A fitted model's guesses for materials that may not exist.

Mn3Si8Ge16Os9(010) slab [Immm, orthorhombic]; ML-r²SCAN; E_surf: 1.5 J/m²
HgCdOSe [Pca2_1, orthorhombic], neutral O vacancy (V_O), O-rich conditions; ML-r²SCAN; formation enthalpy: 1.5 eV
IrGe4 (0001) deposited on Ba2ZnN2 (110); ML-r²SCAN+rVV10 (remark: this method failed a lab check); interface separation energy: 1.7 J/m²
Al4SiS4 [Pa-3], Co on Si's site; an ML model of the study of a defect (r²SCAN, against HSE06's band edges) (remark: further charges may be stable); defect formation energy E_f (EF at midgap, most favorable chemical potentials): 2.7 eV
Cr4Mn8Ga3AlP16 [Pmmm, orthorhombic]; ML-r²SCAN; B0: 93 GPa
Zn(VF3)2·2H2O [P2_1/c, monoclinic]; ML-HSE06; estimated energy band gap: 3.3 eV
RbEuP4O12 [P21/c]; ML-r²SCAN; effective mass of holes: 32 m₀
carbon (C) [P6_3/mmc, hexagonal], dilute Pd impurity; ML-r²SCAN+rVV10; solution energy relative to the elemental solute: 6.2 eV
In0.375Ga0.625P0.5Sb0.5/In0.1875Ga0.8125Sb on ZnSe0.3125Te0.6875(110); ML-HSE06+SOC (remark: this method failed a lab check); band offset CBM(In0.1875Ga0.8125Sb) − CBM(In0.375Ga0.625P0.5Sb0.5): 0.2 eV
TaTc(100) slab [Pm-3m, cubic]; ML-RPBE; RPBE ΔE_ads(*H): -0.7 eV
Sc4TaSb3O16 [Pmm2, orthorhombic]; ML-r²SCAN; ε(0): 20
Ti3RhB4N(0001) slab [R3m, rhombohedral]; ML-r²SCAN; E_surf: 1.8 J/m²
Y2Fe14B [P4_2/mnm, tetragonal]; ML-r²SCAN; estimated energy band gap: 0.0 eV
Bi2Si3O9 [P6_3/m, hexagonal], Pb-for-Bi substitution (Pb_Bi); ML-HSE06 (remark: further charges may be stable); acceptor level (0/1−) above Ev: 1.0 eV
single-layer α-In2Se3 (octahedral In down)/Ag (100) interface; ML-r²SCAN+rVV10 with HSE06 band edges (remark: this method failed a lab check); Schottky barrier to the conduction band: -0.5 eV
Pt2FeZn6 [C2/m]; ML-r²SCAN; B0: 143 GPa